Estimates from a network trained on simulations for possibly hypothetical materials:

crystal & space group & case & functional & E$_{form}$ [eV] \\
\hline
AlBa$_2$SbO$_6$ & Fm$\bar{3}$m & V$_{\mathrm{O}}$ (q = 0) defect, O-rich regime & ML-r²SCAN & 4.05 \\